Compound; Space group; Case; Functional; Total energy change on exchanging the positions of two nearby atoms [eV]
BaSrPdAg; F-43m, cubic; Ag and Pd on each other's sites, charge: 0; ML-r2SCAN; -0.05
Co2AlGe2; P-3m1, trigonal; Al and Ge on each other's sites, charge: 0; ML-r2SCAN; 0.22
SrCoGe2; Cmcm; Co and Ge on each other's sites, charge: 0; ML-r2SCAN; 1.03
HfRhPdAu; Pmmm, orthorhombic; Pd and Rh on each other's sites, charge: 0; ML-r2SCAN; 0.10